Estimated by a model fitted to DFT

monoclinic hafnium oxide (space group P21/c, No. 14), Ta_Hf-C_i pair / ML-estimated HSE06 (remark: shallow levels aren't counted) / (5+/3+) level's depth below the conduction band minimum 3.16 eV
bixbyite indium oxide, F_i-Ni_i pair / estimated HSE06 (remark: shallow levels aren't counted) / (2+/+) level relative to the valence band maximum 0.19 eV
MgO (space group Fm-3m), C on O's site next to F on O's site / ML-HSE06 / binding energy ((C_O-F_O)[0] from C_O[-] + F_O[+], positive means attraction) 0.63 eV
beta-gallium oxide (space group C2/m, No. 12), As_Ga-In_Ga pair / ML-estimated HSE06 / binding energy (neutral defects, positive means attraction) 0.05 eV
α-alumina (space group R-3c, No. 167), Cd_Al-K_i pair / ML-HSE06 / binding energy (Fermi energy at the valence band edge, positive means attraction) 0.04 eV
zinc-blende ZnSe (space group F-43m), Hf on Zn's site next to Zr on Zn's site / ML-HSE06 / binding energy ((Hf_Zn-Zr_Zn)[2+] from Hf_Zn[2+] + Zr_Zn[0], positive means attraction) 0.32 eV
wurtzite zinc oxide, Fe_i-Na_i pair / surrogate HSE06 / binding energy ((Fe_i-Na_i)[2+] from Fe_i[+] + Na_i[+], positive means attraction) -0.38 eV
NiSi2 (space group Fm-3m), W migration by the vacancy mechanism, fluorite-type, on Si's site, paired with a vacancy of Si / ML-r2SCAN / migration barrier 2 eV
4H-silicon carbide (space group P63mc, No. 186), Sn-on-Si substitution complexed with a vanadium-on-Si substitution / ML-estimated HSE06 (remark: shallow levels aren't counted) / (+/0) level relative to the valence band maximum 1.11 eV
hafnon (hafnium silicate), Sb_Hf-Sn_Si pair / ML-predicted HSE06 (remark: shallow levels aren't counted) / (-/3-) level relative to the valence band maximum 5.89 eV
diamond-cubic germanium (space group Fd-3m, No. 227), Sb_Ge-Be_i pair / estimated HSE06 / binding energy (Fermi energy at the valence band edge, positive means attraction) -0.41 eV
hexagonal lanthanum oxide, F_O-Mg_La pair / ML-estimated HSE06 / binding energy ((F_O-Mg_La)[2-] from F_O[-] + Mg_La[-], positive means attraction) 0.26 eV
2H-molybdenum disulfide (space group P63/mmc, No. 194), Lu_Mo-Se_S pair / ML-predicted HSE06 / binding energy ((Lu_Mo-Se_S)[-] from Lu_Mo[-] + Se_S[0], positive means attraction) -0.09 eV
wurtzite aluminum nitride, interstitial Ga (Ga_i) diffusion, 1- charge state / ML-predicted HSE06 / migration barrier 1.35 eV
C (space group Fd-3m), vanadium migration by the interstitial mechanism, diamond-cubic, charge +3 / ML-r2SCAN / migration barrier 2.6 eV
wurtzite gallium nitride, Ga_i-Ni_i pair / ML-predicted HSE06 / binding energy ((Ga_i-Ni_i)[0] from Ga_i[+] + Ni_i[0] + e⁻, positive means attraction) 0.76 eV
rutile GeO2 (space group P42/mnm), Nb on Ge's site next to Y on Ge's site / ML-predicted HSE06 / binding energy ((Nb_Ge-Y_Ge)[0] from Nb_Ge[+] + Y_Ge[-], positive means attraction) 0.64 eV
HfZrO4 (HZO) (space group Pc, No. 7), C_Zr-Ti_Zr pair, atomically ordered alloy / surrogate HSE06 / binding energy ((C_Zr-Ti_Zr)[0] from C_Zr[0] + Ti_Zr[0], positive means attraction) 0.51 eV
GaSb (space group F-43m), Li migration by the vacancy mechanism, zinc-blende, on Ga's site, paired with a vacancy of Ga, charge +1 / surrogate r2SCAN / migration barrier 1.21 eV
cubic yttrium oxide, W_Y-H_i pair / surrogate HSE06 / binding energy ((W_Y-H_i)[3+] from W_Y[2+] + H_i[+], positive means attraction) -0.17 eV
rhombohedral lithium tantalate, interstitial Ca (Ca_i) diffusion, 2+ charge state / estimated r2SCAN / migration barrier 1.99 eV
bulk 2H-tungsten disulfide, interstitial Ta (Ta_i) diffusion, 2+ charge state / estimated r2SCAN / migration barrier 1.4 eV
tetragonal strontium titanate (space group I4/mcm, No. 140), Ca_Ti-Cr_i pair / ML-HSE06 (remark: shallow levels aren't counted) / (-/2-) level relative to the valence band maximum 3.25 eV
ZrSiO4 (zirconium silicate) (space group I41/amd, No. 141), Al_Si-Li_Si pair / ML-predicted HSE06 (remark: shallow levels aren't counted) / (2+/+) level relative to the valence band maximum 0.22 eV